Source of all values: a machine-learned model estimating the named method's output, not calculations or measurements. Some random noise has been added.

The ML-estimated DFT-r2SCAN result for the film-substrate work of separation (including relaxation, with the impurity remaining on the surface where it is more stable) of the Pt(111)/Al2O3(0001) (corundum structure) interface with boron at a coverage of 2/3 ML (remark: not checked against measurements) is about 0.9 J/m2.
The ML-estimated DFT-HSE06 result for the binding energy (positive if they attract) (between neutral defects) of a pair made of As-site Te and the C interstitial (Te_As–Cᵢ) in CuAu-I ordered In₀.₅Ga₀.₅As (ordered alloy) is 0.39 eV.
Within the ML-estimated DFT-HSE06 approximation, the trapping energy (energy released when the neutral cluster binds one more neutral interstitial) for the vacancy-centred As4V cluster in diamond-cubic Ge (Fd-3m) with interstitial silver attached takes the value 3.2 eV.
ML-estimated DFT-r2SCAN puts the segregation energy per dopant atom for the Y/Si(111) heterointerface hosting zinc occupying one Si site (remark: an idealized interface) at about -2.01 eV.
Going by ML-estimated DFT-r2SCAN, the interface segregation energy for an extra platinum atom between lattice sites at the boundary between Si(100) and a film of a-SiO1.22N0.52 (remark: an idealized interface; a learned potential made the glass) should be about -0.83 eV.
We consider Li on Si's site next to Ni on Si's site in diamond cubic Si (Fd-3m), for which the ML-estimated DFT-HSE06 binding energy for neutral pair from neutral constituents (positive = bound) is 1.3 eV.
Using ML-estimated DFT-HSE06, we find that the binding energy (positive if they attract) (between neutral defects) for the Na(i)–Mo(i) complex in 3C-SiC is about 2.72 eV.
